Compound	Theory	n-type Schottky barrier height [eV]
anatase-type TiO2(101)–Pb(111) interface	ML-r2SCAN+rVV10 with HSE06 band edges	0.17
LiYF4(101)–Sb(0001) interface	ML-r2SCAN+rVV10 with HSE06 band edges	4.47
baddeleyite-type ZrO2(001)–Sb(0001) interface	ML-r2SCAN+rVV10 with HSE06 band edges	1.53
bixbyite-type In2O3(110)–V(110) interface	ML-r2SCAN+rVV10 with HSE06 band edges	-0.62
MgF2(101)–Ca(001) interface	ML-r2SCAN+rVV10 with HSE06 band edges	1.56
Y2Si2O7(111)–TiAl(101) interface	ML-r2SCAN+rVV10 with HSE06 band edges	1.83
WO3(001)–Rh(111) interface	ML-r2SCAN+rVV10 with HSE06 band edges	0.29
ThO2(110)–CuAu(101) interface	ML-r2SCAN+rVV10 with HSE06 band edges	3.58
Zr-terminated SrZrO3(101)–Fe(110) interface	ML-r2SCAN+rVV10 with HSE06 band edges	1.85
Ta3N5(011)–Pt(111) interface	ML-r2SCAN+rVV10 with HSE06 band edges	0.57
KBr(110)–Ir(001) interface	ML-r2SCAN+rVV10 with HSE06 band edges	2.47
tetragonal zirconia-type HfO2(101)–Pd(111) interface	ML-r2SCAN+rVV10 with HSE06 band edges	3.03
Al2SiO5(001)–Sn(100) interface	ML-r2SCAN+rVV10 with HSE06 band edges	3.49
LaGaO3(120)–Au(111) interface	ML-r2SCAN+rVV10 with HSE06 band edges	2.99
LaOBr(001)–Ti(0001) interface	ML-r2SCAN+rVV10 with HSE06 band edges	1.08
AgMg(110) on ZnAl2O4(001) (spinel structure)	ML-r2SCAN+rVV10 with HSE06 band edges	1.72
ZnF2(110)–Co(0001) interface	ML-r2SCAN+rVV10 with HSE06 band edges	1.70
BaF2(110)–Pb(111) interface	ML-r2SCAN+rVV10 with HSE06 band edges	3.76
Re(0001) on HfO2(210) (polar orthorhombic hafnia structure)	ML-r2SCAN+rVV10 with HSE06 band edges	2.53
Hf(0001) on B2O3(01−11) (trigonal boria structure)	ML-r2SCAN+rVV10 with HSE06 band edges	3.16
SrO(110)–In(101) interface	ML-r2SCAN+rVV10 with HSE06 band edges	1.22
rutile-type TiO2(100)–NiAl(110) interface	ML-r2SCAN+rVV10 with HSE06 band edges	0.29
Sr2TiO4(001)–TiAl(101) interface	ML-r2SCAN+rVV10 with HSE06 band edges	-0.24
CaMoO4(001)–Bi(0001) interface	ML-r2SCAN+rVV10 with HSE06 band edges	0.66
ZnF2(110)–Mo(110) interface	ML-r2SCAN+rVV10 with HSE06 band edges	1.56
BiOCl(001)–Zn(0001) interface	ML-r2SCAN+rVV10 with HSE06 band edges	-0.02
bixbyite-type In2O3(110)–W(110) interface	ML-r2SCAN+rVV10 with HSE06 band edges	-0.57
CdF2(111)–La(111) interface	ML-r2SCAN+rVV10 with HSE06 band edges	0.01
ZrSiO4(101)–Bi(0001) interface	ML-r2SCAN+rVV10 with HSE06 band edges	3.45
ZnF2(110)–Sr(111) interface	ML-r2SCAN+rVV10 with HSE06 band edges	0.43
LaOCl(001)–Ti(0001) interface	ML-r2SCAN+rVV10 with HSE06 band edges	1.17
NaF(001)–Os(0001) interface	ML-r2SCAN+rVV10 with HSE06 band edges	4.84